Estimates from a network trained on simulations for materials that may not exist (not simulated directly)

| Compound | Symmetry | Case | Functional | Remark | Result |
|---|---|---|---|---|---|
| Mg6Sc12Ag5Ir9Au8 | C2 | - | ML-r2SCAN | - | shear modulus μ 46 GPa |
| two-layer FeI2 | - | - | ML-r2SCAN+rVV10 | this method failed a lab check | work of separation W_sep 0.22 J/m² |
| Ca4Ga2Si2O11 | C2 | Ti substituting for Si | ML-r2SCAN with HSE06 band edges | further charges may be stable | (−/0) level relative to the valence band maximum 4.9 eV |
| non-crystalline B0.75Ti0.25O1.625 | - | - | ML-r2SCAN | a learned potential made the glass | DC dielectric constant 6.6 |
| lutetium neptunium indium oxide LuNp2InO8 | P1 | - | ML-r2SCAN | - | bulk modulus 178 GPa |
| chromium lutetium fluoride CrLu2F12 | P-1 | - | ML-r2SCAN+U+rVV10 | - | effective mass of holes 16 m₀ |
| non-crystalline tungsten boron zirconium yttrium oxynitride (B/(W+B+Zr+Y) = 0.25, Zr/(W+B+Zr+Y) = 0.25, Y/(W+B+Zr+Y) = 0.05, N/(N+O) = 0.5) | - | - | ML-r2SCAN with HSE06's shift | a learned potential made the glass; this method failed a lab check | predicted optical band gap (Tauc) 3.1 eV |
| potassium manganese iodide K2MnI4 | Cmmm | - | ML-r2SCAN+rVV10 | - | ΔEf -1.3 eV/atom |